Task: estimate the ML-r²SCAN result for Hf3SnN2 [P63/mmc].
Answer: interband part of Im ε(ω) at a photon energy of 0.75 eV 54

Q: What does ML-r²SCAN give for PbMgF6 [R-3, No. 148] (for T = 300 K)?
A: The median vg of heat-carrying phonons is 2.4 km/s.

Q: What does ML-r²SCAN give for Ti4VW5 [R3m, No. 160]?
A: The atomic volume is 16 Å³ per atom.

Task: estimate the ML-r2SCAN+rVV10 result for BaMnSbAt [I4/mcm, No. 140] (for T = 300 K).
Answer: four-phonon scattering as a percentage of all scattering of heat-carrying phonons 13